Estimated by a model fitted to DFT

Compound & Method & Remark & Ideal work of separation [J/m2] \\
\hline
film of silver zinc tin sulfide (110) on barium metaniobate (001) & surrogate r²SCAN+rVV10 & - & 0.8 \\
film of pentamolybdenum trisilicide (110) on cubic copper(I) iodide (110) & surrogate r²SCAN+rVV10 & this method failed a lab check: work of separation & 1.54 \\
film of diiridium phosphide (100) on Bi$_2$GeO$_5$(100) & surrogate r²SCAN+rVV10 & this method failed a lab check: work of separation & 2.02 \\
cadmium(0001)/Si-terminated pentatungsten trisilicide (110) (W5Si3 structure) & surrogate r²SCAN+rVV10 & this method has passed no lab check, and failed one on pairs that react & 1.37 \\
film of gallium germanium telluride (0001) on lanthanum oxyfluoride (101) & surrogate r²SCAN+rVV10 & - & 0.38 \\
film of gold(100) on zinc telluride (111)B & surrogate r²SCAN+rVV10 & this method failed a lab check: work of separation & 1.12 \\
I4/mcm Hf2Si(001) on R-3m TlBiTe2(10-14) & surrogate r²SCAN+rVV10 & this method failed a lab check: work of separation & 2.52 \\
Im-3m Cs(100) on I-4 ZnGa2Te4(100) & surrogate r²SCAN+rVV10 & this method failed a lab check: work of separation & 1.14 \\
film of niobium carbide (100) on Ir$_3$Si(001) & surrogate r²SCAN+rVV10 & - & 4 \\
film of IrGe(101) on pentatitanium trisilicide (10-11) & surrogate r²SCAN+rVV10 & - & 4.21 \\
film of barium cerate (010) on rhombohedral germanium telluride (11-20) & surrogate r²SCAN+rVV10 & - & 0.76 \\
film of ZrRu(111) on Hf$_5$Si$_3$(0001) & surrogate r²SCAN+rVV10 & - & 5.41 \\
film of titanium monoboride (001) on LaMg(100) & surrogate r²SCAN+rVV10 & - & 3.05 \\
film of LuMg(111) on indium monosulfide (010) & surrogate r²SCAN+rVV10 & this method failed a lab check: work of separation & 3.28 \\
film of tantalum(V) nitride (110) on InGaN$_2$(010) [wurtzite (10-10)] & surrogate r²SCAN+rVV10 & - & 2.51 \\
ruthenium(0001)/magnesium silicon nitride (100) (β-NaFeO2 structure) & surrogate r²SCAN+rVV10 & this method failed its lab check & 2.58 \\
K(110) on BeO(11−20) (wurtzite structure) & surrogate r²SCAN+rVV10 & this method failed a lab check: a work of adhesion's change between two substrates & 0.4 \\
film of gallium arsenide (100) on rubidium auride (100) & surrogate r²SCAN+rVV10 & - & 1.69 \\
film of zirconium(10-10) on InPS$_4$(100) & surrogate r²SCAN+rVV10 & this method failed a lab check: work of separation & 3.12 \\
F-43m ZnS(110) on R-3 TiNb3O6(10-11) & surrogate r²SCAN+rVV10 & - & 0.87 \\
hafnium(0001)/V-terminated trivanadium silicide (001) (A15 structure) & surrogate r²SCAN+rVV10 & this method has passed no lab check, and failed one on pairs that react & 3.94 \\
film of niobium diantimonide (001) on strontium metaantimonate (10-11) & surrogate r²SCAN+rVV10 & this method failed a lab check: work of separation & 2.68 \\
film of SrHg(100) on Cu$_6$Sn$_5$(001) & surrogate r²SCAN+rVV10 & - & 1.75 \\
film of SrTl(110) on lanthanum disilicate (011) & surrogate r²SCAN+rVV10 & this method failed a lab check: work of separation & 1.39 \\